README: all listed values are machine-learned estimates of what the stated method would give and should not be cited as calculations or measurements. Some random noise has been added.

As for one Al atom in place of a host Ge atom in the interfacial region of PdGe (MnP type)/Ge(111) (remark: an idealized interface), the segregation energy with estimated r2SCAN comes out at -1.2 eV.
The estimated r2SCAN result for the interface segregation energy (referenced to the dopant inside the semiconductor, negative if the best interface site attracts it) of the Ti_i defect at the PdTe (relaxed from COD 1538227)/SiGe(001) interface (remark: an idealized interface) is about -2.90 eV.
Q: What is the estimated r2SCAN energy of segregation (dopant at the optimal interface site minus dopant in the semiconductor) for HfGa2 (relaxed from COD 1522868) on Ge(001) with B substituting for Ge at the interface (remark: an idealized interface)? A: -0.9 eV.
For the Os/Si(110) interface with one N atom in an interstitial position (remark: an idealized interface), the interface segregation energy at the estimated r2SCAN level of theory is -2.36 eV.
